These calculated values have been blurred a little, so none is exact.

Modelling the In₀.₂₅Ga₀.₇₅As/GaAs(001) heterojunction with an interfacial P_As defect (1.56×10¹⁴ per cm²) with approximate r2SCAN, one finds that the energy at the As site in the second atomic layer of GaAs relative to the main interface site is about -0.05 eV.
We consider the Mg-P pair (Mg(Si)–P(Si)) in low quartz (silica), for which the approximate HSE06 association energy for Fermi energy at mid-gap (positive = bound) is 2.75 eV.
The approximate r2SCAN number for the vacancy formation energy of the Al–vacancy pair moving on the Nb sublattice in niobium (Im3̄m, #229, bcc) is 2.9 eV.
For the metastable (+1/+2) thermodynamic transition level below the conduction band edge of C on O's site next to Sr on Zr's site in monoclinic ZrO2 (P21/c), approximate HSE06 yields 2.45 eV.
In approximate r2SCAN, the Em (3D) associated with Cl migration by the interstitial mechanism in Al2O3 (R-3c, corundum, charge -1) (remark: In r2SCAN a form with the displaced host atom further from the guest, or the host further rearranged, lies up to 0.2 eV below the lowest compact form; The r2SCAN search in 270 sites also met a path whose top is at only about 0.8 eV) is about 1.04 eV.
Method: approximate r2SCAN with HSE06 band edges; property: p-type Schottky barrier height; structure: ScNiGa2 on BAs(001) (remark: this method failed its lab check); value: about 0.1 eV.
The predicted n-SBH change for the Sb-on-Si defect in atomic layer 3 (site 2, next to 4 Si atoms) of the Si/amorphous Ti₀.₆₂Si₀.₃₈ junction, sample 2, using approximate HSE06 with spin–orbit coupling, is about -0.43 eV.
For vanadium interstitial migration in zinc sulphide (F4̄3m, #216, zinc-blende, q = +2, unpaired electrons: 3) (remark: By the program's test, r2SCAN's top is a crossing of two electronic states, and not a smooth saddle), approximate HSE06 gives the Em (3D) as about 1.54 eV.
We report the approximate r2SCAN impurity energy at the interface relative to the Si interior for substitutional S on Ge or Si sites at the Si₀.₇₅Ge₀.₂₅/Si(001) interface (0.84×10¹⁴ per cm²) (remark: the alloy is an ordered stand-in) as about -0.1 eV.
The approximate r2SCAN energy to move the dopant from the silicon interior to the Si₀.₅Ge₀.₅ interior for substitutional B on Ge or Si sites at the Si₀.₅Ge₀.₅/Si(001) interface (1.69×10¹⁴ per cm²) (remark: the alloy is an ordered stand-in) is -0.2 eV.
Property: relative energy ΔE (Si site, Si atomic layer 6, main interface site = 0); system: In replacing Ge or Si at the interface between Ge and the Si(001) substrate (1.69×10¹⁴ per cm²); approximate r2SCAN value: about 0.52 eV.
